Machine-learning estimates, not calculations

## ZrPtGe (001) with a Ti3B4 (001) overlayer
estimated r2SCAN+rVV10 results
ideal work of separation (W_sep): 3.54 J m⁻²

## Pm-3m LaMg(110) on Pmc21 InGaN2(100) [wurtzite (11-20)]
estimated r2SCAN+rVV10 results
remark: this method failed a lab check: work of separation
ideal work of separation (W_sep): 2.54 J m⁻²

## Ag3AsSe3 (11-20) with a SrH2 (100) overlayer
estimated r2SCAN+rVV10 results
ideal work of separation (W_sep): 0.91 J m⁻²

## Cu3VSe4 (110) with an YScO3 (001) overlayer
estimated r2SCAN+rVV10 results
ideal work of separation (W_sep): 0.96 J m⁻²

## Ru (10-11) with a Ta5N6 (0001) overlayer
estimated r2SCAN+rVV10 results
ideal work of separation (W_sep): 3.34 J m⁻²

## TaIr3 (100) with a MnAs (10-10) overlayer
estimated r2SCAN+rVV10 results
ideal work of separation (W_sep): 3.38 J m⁻²

## TiNb3O6 (10-11) with a NiSb (10-10) overlayer
estimated r2SCAN+rVV10 results
remark: this method failed a lab check: work of separation
ideal work of separation (W_sep): 0.64 J m⁻²

## cubic C (100) with a VFeSb (100) overlayer
estimated r2SCAN+rVV10 results
ideal work of separation (W_sep): 3.84 J m⁻²

## Ge3N4 (10-10) with an Ag3PO4 (110) overlayer
estimated r2SCAN+rVV10 results
ideal work of separation (W_sep): 2.03 J m⁻²

## R-3m B6P(10-11) on P42/mnm GeO2(100)
estimated r2SCAN+rVV10 results
ideal work of separation (W_sep): 2.95 J m⁻²

## Sb2S3 (101) with a HfIr3 (100) overlayer
estimated r2SCAN+rVV10 results
remark: this method failed a lab check: work of separation
ideal work of separation (W_sep): 3.37 J m⁻²

## TbMg (111) with a Pt (100) overlayer
estimated r2SCAN+rVV10 results
ideal work of separation (W_sep): 4.7 J m⁻²